ML-HSE06 gives CuY<sub>2</sub>Ge<sub>2</sub> [P-6m2, #187] a predicted band gap of 0.00 eV.

ML-r2SCAN predicts that LaLi<sub>3</sub>Cs<sub>3</sub>N<sub>17</sub>O<sub>3</sub> [P-1, #2] (remark: without LO-TO splitting) has a highest zone-center phonon of 2234 cm⁻¹.